Within ML-DFT (r2SCAN), RuNbTaGe [F-43m] is found to have a plasma energy ħω_p of 3.39 eV.
Substitutional indium on the tin site in SnAl₄Se₇ [Pc] was studied in ML-hybrid DFT (HSE06) (remark: further charges may be stable), where its acceptor level (-1/0) above Ev equals 1.19 eV.
Ba₅Si₂O₁₁C [P2₁/c] was studied in ML-DFT (r2SCAN), where its mh* equals 9.3 mₑ.
an AlGaN (Al content 68.75%)/InAlN (In content 6.25%) heterostructure on GaN(0001) was studied in ML-HSE06 + spin-orbit coupling (remark: this method failed a lab check), where its conduction-band offset (In₀.₀₆₂₅Al₀.₉₃₇₅N minus Al₀.₆₈₇₅Ga₀.₃₁₂₅N) equals 0.15 eV.
In3W on amorphous Al2O3 was studied in ML-DFT (r2SCAN) (remark: a learned potential made the glass; this method failed a lab check), where its gate electrode EWF equals 4.08 eV.
Within ML-RPBE, PbNiMg₄(110) surface [Immm] is found to have an OOH adsorption energy using the revised PBE functional of Hammer, Hansen and Nørskov of 2.07 eV.
Within ML-r²SCAN+rVV10, a Co(10-10) contact to ML h-BN is found to have an unrelaxed work of adhesion of 0.53 J/m².
GaAs(110) [F-43m] on LaScO₃(100) [Pnma] was studied in ML-r²SCAN+rVV10 with HSE06 band edges, where its valence-band offset (GaAs minus LaScO₃) equals 3.33 eV.
ZrMn10Zn20Ga6Fe2 [R-3m] was studied in ML-DFT (r2SCAN), where its compression modulus equals 97 GPa.
Within ML-r²SCAN+rVV10 with HSE06 band edges, substitutional tellurium on the arsenic site in ordered Ca₃SbAs₀.₅P₀.₅ [P2₁/c] (remark: further charges may be stable) is found to have a donor level (0/+1) above Ev of 1.69 eV.
44.4SrO·44.4SiO₂·11.1Y₂O₃ glass was studied in an ML model of a learned potential, where its density equals 3.90 g/cc.
Within ML-r²SCAN with HSE06 band edges, interstitial N in C4H6N4O [P3m1] (remark: further charges may be stable) is found to have a donor level (0/+1) above Ev of 1.32 eV.
Within ML-DFT (r2SCAN), As in Ta at 600 K is found to have a grain boundary segregation free energy of -1.44 eV.
KVSe2S [P-1] was studied in ML-r²SCAN+rVV10, where its average electron effective mass equals 3.1 mₑ.
Within ML-DFT (r2SCAN), Cu₂SrBaSeS₂ [C2/m] is found to have a static dielectric constant κ of 13.3.
Within ML-r²SCAN+rVV10 with HSE06 band edges, Tl(0001) on a TiO2-ended BaTiO₃(001) (cubic perovskite type) substrate is found to have an n-type Schottky barrier of -0.03 eV.